Predictions of a model fitted to DFT for known or invented materials (not first-principles results)

Calculations on a dilute Sn dopant in Nb with ML-DFT-r2SCAN yield an enthalpy of dissolution of the solute from its elemental form of -0.80 eV.